Approximate values from a learned model for materials that may not exist (not first-principles results).

Se2O5 in P21/c, (100) facet | ML-r²SCAN+rVV10 | ionization potential 8.67 eV
Sc3AsO3 in I4132, (100) surface | ML-r²SCAN | ionization potential 3.80 eV
PbCrO(BO3) in Pnma, (011) facet | ML-r²SCAN | ionization potential 4.55 eV
RbScGeS3 in P21/m, (10-1) facet | ML-r²SCAN | ionization potential 3.89 eV
Sr4V2O9 in P2/c, (010) surface | ML-r²SCAN | ionization potential 4.62 eV
Cs2ThAt6 in Fm-3m, (311) facet | ML-r²SCAN+rVV10 | ionization potential 5.69 eV
In2Ge2S7 in Cmc21, (110) surface | ML-r²SCAN | ionization potential 6.50 eV
Sc2BAs3O12 in P63/m, (10-10) facet | ML-r²SCAN | ionization potential 8.03 eV